Rough figures, taken from calculations and perturbed at random

compound  space group  case  method  remark  result
wurtzite GaN  -  vacancy–P complex (VGa–PN)  approximate DFT-HSE06  P_N–v_Ga can rearrange into a lower defect  complex binding energy (positive if bound) for P_{N}^{0} + V_{Ga}^{-1} → (P_{N}–V_{Ga})^{-1} 2.42 eV
diamond cubic Si  -  C–Zn complex (C_{i}–Zn_{Si})  approximate DFT-HSE06  Zn_Si–C_i can rearrange into a lower defect  complex binding energy (positive if bound) for Zn_{Si}^{-2} + C_{i}^{0} → (Zn_{Si}–C_{i})^{-2} 0.91 eV
HfZrO4  Pc  Ta on Hf's site next to Y on Hf's site, an ordered alloy  approximate DFT-HSE06  some electrons of Ta_Hf–Y_Hf(-5) may be the host's own; Ta_Hf–Y_Hf(-5) may not be converged; some electrons of Ta_Hf(-4) may be the host's own  complex binding energy (positive if bound) for Ta_{Hf}^{-4} + Y_{Hf}^{-1} → (Ta_{Hf}–Y_{Hf})^{-5} -0.11 eV
4H-SiC  P6_3mc, no. 186  F–P complex (F_{i}–P_{Si})  approximate DFT-HSE06  -  complex binding energy (positive if bound) for EF at the CBM 0.6 eV
alpha-Al2O3  R-3c, no. 167  vacancy–F complex (VO–FO)  approximate DFT-HSE06  F_O–v_O(-2) has rearranged away from the named sites  complex binding energy (positive if bound) for F_{O}^{-1} + V_{O}^{-1} → (F_{O}–V_{O})^{-2} 1.31 eV
C  Fd-3m  Mg on C's site next to a vacancy of C  approximate DFT-HSE06  -  complex binding energy (positive if bound) for EF at midgap 8.52 eV
monoclinic HfO2  -  H–N complex (H_{i}–N_{O})  approximate DFT-HSE06  -  complex binding energy (positive if bound) for N_{O}^{-1} + H_{i}^{-1} → (N_{O}–H_{i})^{-2} 0.34 eV
ZnGaInO4  P2/m, no. 10  Li–Ga complex (LiZn–GaZn), ordered alloy  approximate DFT-HSE06  -  complex binding energy (positive if bound) for neutral defects 2.94 eV
BN  F-43m  C on N's site next to a vacancy of N  approximate DFT-HSE06  C_N–v_N can rearrange into a lower defect; v_N can rearrange into a lower defect  complex binding energy (positive if bound) for C_{N}^{0} + V_{N}^{+1} → (C_{N}–V_{N})^{+1} 1.29 eV